Surrogate-model predictions

NaCl (001) covered by In (101) by ML-r2SCAN+rVV10 (remark: this method failed a lab check: a work of adhesion's change between two substrates) -> work of separation 0.27 J/m²
film of Fe (110) on monoclinic HfZrO4 (10-2) [ferroelectric hafnia (210)] by ML-r2SCAN+rVV10 (remark: this method failed a lab check: work of separation) -> work of separation 1.54 J/m²